Within ML-r2SCAN+rVV10, amorphous Zr75Fe25 oxynitride with 10% N (remark: a learned potential made the glass) is found to have a formation energy of -3.15 eV/atom.
melt-quenched amorphous C:H (45 at.% H, mass density 1.536 g cm⁻³) was studied in ML-r2SCAN+rVV10 (remark: a learned potential made the glass), where its formation energy equals 0.10 eV/atom.